Surrogate-model predictions (not first-principles results).

Nb (space group Im-3m), isolated Mg impurity
functional: ML-DFT (r2SCAN)
E_sol relative to the pure solute element: 0.73 eV

Bi(0001)/NaTaO3(010) stack
functional: ML-r2SCAN+rVV10
remark: this method failed a lab check
separation work: 0.28 J/m²

Gd3Si5 in contact with c-BN(001)
functional: ML-DFT (r2SCAN)
interfacial energy σ: 3.13 J/m²

amorphous As6Se41S53
functional: ML-r2SCAN+rVV10
remark: a learned potential made the glass
elastic modulus: 10.6 GPa

ZrNCl monolayer/NiTe2
functional: ML-r2SCAN+rVV10
work of separation without relaxation: 0.22 J/m²

In0.0625Al0.0625Ga0.875Sb/GaSb interface (substrate: GaSb(001))
functional: ML-HSE06+SOC
remark: this method failed a lab check
ΔE_v (In0.0625Al0.0625Ga0.875Sb relative to GaSb): -0.01 eV

NbMnPtGa (space group I-4m2)
functional: ML-DFT (r2SCAN)
bulk elastic modulus: 170 GPa

Cs2PtSe12 (space group P213)
functional: ML-r2SCAN+rVV10
bulk elastic modulus: 17.3 GPa

Nb0.51Ti0.4Ge0.09Ox glass
functional: ML-r2SCAN+rVV10
remark: a learned potential made the glass
formation energy E_f: -2.91 eV atom⁻¹

YIrGa5 (space group P4/mmm)
functional: ML-DFT (r2SCAN)
intraband plasma energy at the r2SCAN level: 5.17 eV

TiPdGe in contact with c-BN(001)
functional: ML-DFT (r2SCAN)
interfacial energy σ: 3.28 J/m²

RbGeSbTe3 (space group P21/m)
functional: ML-r2SCAN+rVV10
modulus of elasticity in shear: 12.7 GPa

SrZn4S3Cl4 (space group Immm)
functional: ML-r2SCAN+rVV10
effective mass of a hole (m*_h): 1.26 mₑ

PbSnO3/CaSn0.5Hf0.5O3 interface (substrate: SrTiO3(001))
functional: an ML model of a dielectric-dependent hybrid+SOC
remark: this method failed a lab check
ΔE_v (PbSnO3 relative to CaHf0.5Sn0.5O3): 1.18 eV

I41md NbAs(001) on P63mc GaN(0001)A
functional: ML-r2SCAN+rVV10
remark: this method failed a lab check
ideal work of separation (W_sep): 4.09 J/m²

CuGaSi2N4 (space group I-4)
functional: ML-hybrid DFT (HSE06)
estimated band gap: 3.21 eV